Properties predicted by machine learning for materials that may not exist (not first-principles results).

Q: What does ML-r2SCAN meta-GGA give for amorphous Si–Zr–B–O (25.3 at.% Si, 6.4 at.% Zr, 2 at.% B and 66.3 at.% O) (remark: a learned potential made the glass)?
A: The total dielectric constant (electronic + ionic) is 5.39.

Task: estimate the ML-r2SCAN+rVV10 result for NaAsTe2 (space group C2) (remark: without LO-TO splitting).
Answer: maximum zone-center phonon frequency (no LO-TO splitting) 210 cm⁻¹

Task: estimate the ML-r2SCAN meta-GGA result for As1 Be1 Nb1 Pt1 (space group Fm-3m).
Answer: predicted energy band gap 0.00 eV

Task: estimate the ML-r2SCAN with HSE06 band edges result for the Ag interstitial in As1 Bi1 Ca2 O6 (space group Cmc2_1) (in the growth that favours it most) (remark: further charges may be stable).
Answer: formation energy (EF = Eg/2) 2.04 eV

Task: estimate the ML model of the study of a defect (r2SCAN, against HSE06's band edges, with one trapped carrier's self-interaction removed) result for Cu replacing Al in ordered In0.75Al0.25P (space group P-43m) (remark: further charges may be stable).
Answer: defect formation energy E_f (EF at midgap, most favorable chemical potentials) 1.30 eV

Q: What does ML-r2SCAN meta-GGA give for the (201) facet of C4 Ca3 Ru1 (space group Cmmm)?
A: The H2O adsorption energy (r2SCAN) is -0.88 eV.

Task: estimate the ML-r2SCAN meta-GGA result for the (0001) facet of Ni2 Sn5 (space group P-3m1).
Answer: electron work function 4.34 eV

Task: estimate the ML-r2SCAN meta-GGA result for Fe1 P8 Si18 Zn3 (space group C2/c).
Answer: effective mass of holes 0.93 m_e